Estimated by a model fitted to DFT

Within ML-predicted HSE06, a complex of a single Li atom replacing Zr and one Ta atom in place of a host Hf atom at nearest-neighbour separation in HfZrO4 in Pc (an ordered alloy) (remark: shallow levels aren't counted) is found to have a ε(-4/-6) referenced to the valence band edge of 5.52 eV. F occupying one N site as a nearest neighbour of Nb substituting for Ga in wurtzite GaN in P63mc was studied in ML-estimated HSE06 (remark: shallow levels aren't counted), where its location of ε(+2/+1) above the valence band edge equals 2.35 eV. Interstitial Cl next to interstitial F in diamond cubic Si in Fd-3m was studied in ML-HSE06 (remark: shallow levels aren't counted), where its thermodynamic charge transition level (+2/0) from the valence band equals 0.22 eV. B occupying one Al site and the As-on-Al substitution side by side in wurtzite AlN in P63mc was studied in ML-estimated HSE06 (remark: shallow levels aren't counted), where its position of the 0/-2 level above the VBM equals 4.9 eV.